Formula, Space group, Functional, Remark, Total magnetic moment per atom [μB/atom]
KSmO2, R-3m, ML-DFT (r2SCAN), 4f moments left out, 0.000
Bi3YO3, Cmc21, ML-DFT (r2SCAN), -, 0.000
Al3AsTe3, I41/amd, ML-DFT (r2SCAN), -, 0.000
Zr2VAuBi, P4/mmm, ML-DFT (r2SCAN), -, 0.000